Estimated by a model fitted to DFT

SrNbO3 (010)/KMgH3 (110) interface by ML-predicted r2SCAN+rVV10 (remark: this method failed a lab check: work of separation) => work of separation W_sep 1.25 J/m²